Estimates, from a fitted model

# ML-estimated coefficient of linear thermal expansion [×10⁻⁶ K⁻¹]; ML-estimated melting point [K]
Nb0.84Mo0.16 is 7.3 2400
Mg2CoH6 is 19.7 1100